formula; symmetry; theory; r2SCAN gap without the coupling [eV]
OsSbS; P21/c; ML-r²SCAN; 1.3